ML estimates (not simulated directly).

ML-r2SCAN predicts that Be₃NiBi (P2₁/m) has a maximum plasma energy ħω_p of 4.9 eV. ML-r²SCAN+rVV10 gives Ba₆Te₅ (C2/m) a maximum plasma energy ħω_p of 1.7 eV. ML-r2SCAN predicts that AgZn12Bi3 (P4/mmm) has a maximum plasma energy ħω_p of 7.0 eV. ML-r2SCAN gives NdPd₂Si₂ (I4/mmm) a maximum plasma energy ħω_p of 6.5 eV. ML-r2SCAN gives La₂MnGe₃ (Pmm2) a maximum plasma energy ħω_p of 3.2 eV. ML-r2SCAN gives LaMnN (P6₃mc) a maximum plasma energy ħω_p of 2.4 eV. ML-r²SCAN+rVV10 gives PtSCl (P4₂/mmc) a maximum plasma energy ħω_p of 6.5 eV. ML-r2SCAN predicts that ordered Ta₀.₆Nb₀.₄ (I4/mmm) has a maximum plasma energy ħω_p of 8.2 eV. ML-r2SCAN gives Ba₄Pt₃Sb (P2/c) a maximum plasma energy ħω_p of 2.3 eV. ML-r2SCAN predicts that La₃Ge₁₁ (Immm) has a maximum plasma energy ħω_p of 5.5 eV. ML-r2SCAN predicts that Ti₂Co₂Pd₃Sn₄ (Pccm) has a maximum plasma energy ħω_p of 2.9 eV. ML-r2SCAN predicts that Ti₂V₃Ni (R3̄m) has a maximum plasma energy ħω_p of 3.3 eV.